ML-r2SCAN meta-GGA predicts that HgGe2Bi2 (space group P4/mbm) has a solar-weighted absorptance of an optically thick sample of 32.1 %.

ML-r2SCAN meta-GGA predicts that the dysprosium gallium germanide DyGa3Ge3 (space group R-3) has a C12 of 46 GPa.